NaIO4 (space group I41/a) | ML-DFT (r2SCAN) (remark: without LO-TO splitting) | highest zone-center phonon frequency: 853 cm⁻¹
ZrCoSi$_{2}$C$_{4}$ (space group Cmcm, orthorhombic) | ML-DFT (r2SCAN) (remark: without LO-TO splitting) | highest zone-center phonon frequency: 971 cm⁻¹
Zn2CrNiSnF11 (space group P-4m2) | ML-r²SCAN+U (remark: without LO-TO splitting) | highest zone-center phonon frequency: 561 cm⁻¹
NaZn2MoO6 (space group P21/c) | ML-DFT (r2SCAN) (remark: without LO-TO splitting) | highest zone-center phonon frequency: 901 cm⁻¹
Zn3Fe2O6 (space group P21) | ML-r²SCANh (remark: without LO-TO splitting) | highest zone-center phonon frequency: 702 cm⁻¹
Rb$_{7}$MnGa$_{3}$Te$_{8}$ (space group P2, monoclinic) | ML-r²SCAN+rVV10 (remark: without LO-TO splitting) | highest zone-center phonon frequency: 230 cm⁻¹
Sr$_{6}$Hf$_{5}$TiO$_{18}$ (space group C2/m, monoclinic) | ML-DFT (r2SCAN) (remark: without LO-TO splitting) | highest zone-center phonon frequency: 839 cm⁻¹
Sr$_{2}$Zn$_{2}$CoF$_{12}$ (space group P-1, triclinic) | ML-PBEsol+U (remark: without LO-TO splitting) | highest zone-center phonon frequency: 589 cm⁻¹